Formula & Space group & Functional & Resistivity ρ at 300 K [μΩ cm] \\
\hline
Ca4Dy7Si21 & P-3 & ML-r2SCAN & 71 \\
Hf5BN4 & R-3m & ML-r2SCAN & 27.2 \\
YCu$_5$ & P6/mmm & ML-PBEsol & 9.3 \\
Hf$_5$BaSb$_3$ & P6$_3$/mcm & ML-PBEsol + spin-orbit coupling & 80 \\
Ti$_2$ScO & Cmmm & ML-r2SCAN & 26.7 \\
Mo$_3$Te$_4$ & P6$_3$/m & ML-r2SCAN & 298 \\
Sc$_2$GaN & R$\bar{3}$m & ML-r2SCAN & 32.3 \\
SrNiGe & Pnma & ML-r2SCAN & 71 \\
Ga$_3$Fe$_{15}$Cu$_4$NiGe$_7$ & P$\bar{6}$m2 & ML-PBEsol & 50 \\
Lu$_3$Sc$_7$AlGe$_{10}$ & Cmcm & ML-r2SCAN & 56 \\
Sc3TiSi4 & Cmmm & ML-r2SCAN & 31.5 \\
RhPdSn & Pnma & ML-r2SCAN & 27.4 \\
MnRhAl2 & P4/mmm & ML-r2SCAN & 11.0 \\
YCoCuGe$_2$ & P$\bar{3}$m1 & ML-r2SCAN & 21.6 \\
LaGe & Cmcm & ML-r2SCAN & 61 \\
Dy$_2$CoCu$_3$Si$_4$ & P$\bar{4}$m2 & ML-r2SCAN & 19.4 \\